Estimates for ideal, clean interfaces

estimated r2SCAN+rVV10 gives P63/mmc Be(10-10) on P4/nmm Ta2Se(001) a work per unit area to separate the interface into two free surfaces of 0.65 J/m^2.
estimated r2SCAN+rVV10 predicts that Pt$_{2}$Si(112) (I4/mmm)/Cr(100) (Im$\bar{3}$m) has a work per unit area to separate the interface into two free surfaces of 3.45 J/m^2.
estimated r2SCAN+rVV10 predicts that Pnma Sr2Si(100) on Pmc21 AlGaN2(010) [wurtzite (10-10)] has a work per unit area to separate the interface into two free surfaces of 1.58 J/m^2.
estimated r2SCAN+rVV10 gives TiB$_{2}$(0001) (P6/mmm)/Os(0001) (P6$_{3}$/mmc) a work per unit area to separate the interface into two free surfaces of 6.19 J/m^2.